Machine-learning estimates, not calculations

ML-estimated r2SCAN+rVV10 predicts that the cubic Rh(100)/orthorhombic AuSn4(110) interface has a work of separation per unit area of 3.36 J m⁻². ML-estimated r2SCAN+rVV10 gives the cubic Nb(110)/orthorhombic PtGe2(101) interface a work of separation per unit area of 3.58 J m⁻². ML-estimated r2SCAN+rVV10 gives the rhombohedral Bi(01-12)/tetragonal W5Si3(110) interface a work of separation per unit area of 2.2 J m⁻². ML-estimated r2SCAN+rVV10 gives P4/mmm FeNi(001) on Imm2 Cu2GeTe3(121) a work of separation per unit area of 1.99 J m⁻². ML-estimated r2SCAN+rVV10 gives the W(110)/Pt-terminated PtCoO2(0001) interface (remark: this method has passed no lab check, and failed one on pairs that react) an interface separation energy of 6.87 J m⁻². ML-estimated r2SCAN+rVV10 predicts that P-3m1 Sb2Te(0001) on Fm-3m PbS(111) (remark: this method failed a lab check: work of separation) has a work of separation per unit area of 0.33 J m⁻². ML-estimated r2SCAN+rVV10 gives the hexagonal NbN(10-10)/cubic LiZn(100) interface a work of separation per unit area of 1.7 J m⁻². ML-estimated r2SCAN+rVV10 gives the cubic Co2MnSn(100)/hexagonal Pt2Si3(10-10) interface a work of separation per unit area of 3.57 J m⁻². ML-estimated r2SCAN+rVV10 predicts that the hexagonal C(0001)/cubic GeTe(111) interface (remark: this method failed a lab check: work of separation) has a work of separation per unit area of 0.28 J m⁻². ML-estimated r2SCAN+rVV10 predicts that the cubic NaI(100)/cubic KCl(100) interface has a work of separation per unit area of 0.35 J m⁻². ML-estimated r2SCAN+rVV10 predicts that I4/mcm CoSn2(110) on P-3m1 La2O2S(0001) (remark: this method failed a lab check: work of separation) has a work of separation per unit area of 0.64 J m⁻². ML-estimated r2SCAN+rVV10 predicts that the W(111) (Im-3m)/cubic Pd13Te3(111) interface has a work of separation per unit area of 5.13 J m⁻². ML-estimated r2SCAN+rVV10 predicts that the cubic La(111)/orthorhombic AgCu2PS4(010) interface (remark: this method failed a lab check: work of separation) has a work of separation per unit area of 3.13 J m⁻². ML-estimated r2SCAN+rVV10 gives the cubic LaRh2(111)/hexagonal MoTe2(0001) interface (remark: this method failed a lab check: work of separation) a work of separation per unit area of 1.25 J m⁻². ML-estimated r2SCAN+rVV10 gives R-3m KLaS2(10-14) on P4/nmm CaHBr(001) a work of separation per unit area of 0.23 J m⁻². ML-estimated r2SCAN+rVV10 gives the orthorhombic PtO2(110)/cubic CdF2(110) interface a work of separation per unit area of 1.24 J m⁻². ML-estimated r2SCAN+rVV10 predicts that the monoclinic BiO2(100)/orthorhombic Ge2ON2(110) interface has a work of separation per unit area of 1.86 J m⁻². ML-estimated r2SCAN+rVV10 gives the hexagonal K3P(0001)/cubic Li2O(111) interface a work of separation per unit area of 0.22 J m⁻². ML-estimated r2SCAN+rVV10 gives the cubic HgPo(110)/cubic GeTe(100) interface (remark: this method failed a lab check: work of separation) a work of separation per unit area of 0.77 J m⁻². ML-estimated r2SCAN+rVV10 predicts that the hexagonal Re(10-10)/cubic KH(100) interface (remark: this method failed a lab check: work of separation) has a work of separation per unit area of 1.19 J m⁻². ML-estimated r2SCAN+rVV10 gives the cubic Ir(100)/orthorhombic BaCO3(001) interface (remark: this method failed a lab check: work of separation) a work of separation per unit area of 0.46 J m⁻². ML-estimated r2SCAN+rVV10 gives the orthorhombic Co2Si(001)/cubic ScRh3(111) interface a work of separation per unit area of 4.26 J m⁻². ML-estimated r2SCAN+rVV10 gives the cubic NbIr3(111)/trigonal CaZn2As2(0001) interface (remark: this method failed a lab check: work of separation) a work of separation per unit area of 2.24 J m⁻². ML-estimated r2SCAN+rVV10 predicts that the cubic HoN(100)/orthorhombic GeAsSe(001) interface has a work of separation per unit area of 0.45 J m⁻². ML-estimated r2SCAN+rVV10 predicts that P4/mmm TiAlN2(110) [rock salt (100)] on F-43m AlAs(110) (remark: this method failed a lab check: work of separation) has a work of separation per unit area of 0.77 J m⁻². ML-estimated r2SCAN+rVV10 gives NiAl(110) on W2C(111) (ζ-Fe2N structure) (remark: this method has passed no lab check, and failed one on pairs that react) an interface separation energy of 3.09 J m⁻². ML-estimated r2SCAN+rVV10 gives the cubic Ag(100)/orthorhombic Cu2GeTe3(010) interface a work of separation per unit area of 0.98 J m⁻². ML-estimated r2SCAN+rVV10 gives the cubic Cu(111)/monoclinic Nb2O5(001) interface (remark: this method failed a lab check: work of separation) a work of separation per unit area of 0.79 J m⁻². ML-estimated r2SCAN+rVV10 gives the hexagonal Tb(0001)/cubic Na2S(110) interface (remark: this method failed a lab check: work of separation) a work of separation per unit area of 0.98 J m⁻². ML-estimated r2SCAN+rVV10 gives the cubic HfIr3(100)/orthorhombic Cs2S3(010) interface (remark: this method failed a lab check: work of separation) a work of separation per unit area of 1.74 J m⁻². ML-estimated r2SCAN+rVV10 predicts that P63/mmc Os(0001) on I4/mcm Ni2B(110) has a work of separation per unit area of 4.81 J m⁻². ML-estimated r2SCAN+rVV10 predicts that Im-3m K(100) on I4/mmm TiAl3(101) has a work of separation per unit area of 1.02 J m⁻².